Estimates for ideal, clean interfaces

formula  theory  remark  work of separation [J/m²]
orthorhombic Cu3Al(100) on a monoclinic GdNbO4(22-1) substrate  ML-estimated r2SCAN+rVV10  this method failed a lab check: work of separation  1.21
Pnnm NiSb2(101) on Fm-3m YSb(100)  ML-estimated r2SCAN+rVV10  -  1.1